orthorhombic TmHoErYO₆ (space group Ibca), (111) slab by ML-r2SCAN (remark: 4f levels left out) → ionization potential 5.6 eV
orthorhombic Cd₃Bi₂O₆ (space group Pbam), (110) slab by ML-r2SCAN → ionization potential 5.5 eV